Estimates from a network trained on simulations for possibly hypothetical materials (not calculations).

Within ML-r2SCAN, Ge2LaSnO (P4/mmm) is found to have a smallest principal Drude plasma energy ħω_p of 3.4 eV.
Ru3AlSi2 (No. 123) was studied in ML-r2SCAN, where its smallest principal Drude plasma energy ħω_p equals 5.8 eV.
TlLa2I2 (P-3m1) was studied in ML-r2SCAN+rVV10, where its smallest principal Drude plasma energy ħω_p equals 0.7 eV.
Within ML-r2SCAN, Ca2Cu4PtAs3 (No. 115) is found to have a smallest principal Drude plasma energy ħω_p of 2.3 eV.